None of the values below was calculated or measured; each is a machine-learned estimate of what the named method would yield. Some random noise has been added.

Entry for Ta2Si(101) coated with Bi(0001), with 7.4e14 atoms/cm² of Mn at the boundary (remark: not checked against measurements): ML-DFT (r2SCAN) relaxed separation energy per unit area = 1.76 J/m2.
This section concerns the interface between Sn(100) and Mo2N(100) containing F at 0.80 monolayer coverage (remark: this method has passed no lab check, and failed one on pairs that react), whose separation energy per unit area (after relaxation, impurity kept on the side that minimizes the energy) in ML-r2SCAN+rVV10 is 0.7 J/m2.
The table lists the ML-DFT (r2SCAN) relaxed work of separation (cost per unit area of detaching the film, with the impurity on the more favourable face) for an interface holding an amount of C equivalent to 0.88 ML between Pb(001) and B-terminated NbB2(0001) (remark: not checked against measurements) as about 0.12 J/m2.
Using ML-r2SCAN+rVV10, we find that the separation energy per unit area (after relaxation, impurity kept on the side that minimizes the energy) for In(101) bonded to ZrSi2(001) with 6.4 atoms of F per square nanometre in between (remark: this method has passed no lab check, and failed one on pairs that react) is about 0.8 J/m2.
Applied to Ta(110) on MgO(110) with N at 0.73 monolayer coverage between them (remark: not checked against measurements), ML-DFT (r2SCAN) gives the relaxed work of adhesion as about 1.5 J/m2.
Based on ML-DFT (r2SCAN), the relaxed film-substrate work of separation for Cu(001) bonded to B-terminated TiB2(0001) with 5.1 atoms/nm² of C in between (remark: not checked against measurements) is estimated at 2.6 J/m2.
ML-r2SCAN+rVV10 separation energy per unit area (after relaxation, impurity kept on the side that minimizes the energy) for the interface between RuAl(110) and CaF2(110) containing 0.92 ML of C (remark: this method failed a lab check: a work of adhesion's change between two substrates): 0.6 J/m2.
The ML-DFT (r2SCAN) result for the work of separation of the Sb(0001)/Nb-terminated NbB2(0001) interface with Si at 1/4 monolayer coverage (remark: not checked against measurements) is 1.60 J/m2.
The short answer is that the ML-r2SCAN+rVV10 relaxed work of separation (cost per unit area of detaching the film, with the impurity on the more favourable face) for B-terminated HfB2(0001) covered first with 5.0 atoms of Cr per square nanometre and then with Ru(0001) (remark: this method has passed no lab check, and failed one on pairs that react) is 4.1 J/m2.
In ML-r2SCAN+rVV10, the work of separation (relaxed, with the impurity staying on whichever surface gives the lower energy) associated with Pb(111) on B-terminated TaB2(0001) with 1.1e15 C atoms per square centimetre between them (remark: this method has passed no lab check, and failed one on pairs that react) is about 0.5 J/m2.
For an overlayer of Bi(0001) on Al-terminated Nb2AlC(0001) with Cl at 1.86 monolayer coverage at the buried interface (remark: this method has passed no lab check, and failed one on pairs that react), the ML-r2SCAN+rVV10 work of adhesion (energy per area to part the interface into relaxed surfaces, leaving the impurity where the energy is lower) is 0.39 J/m2.
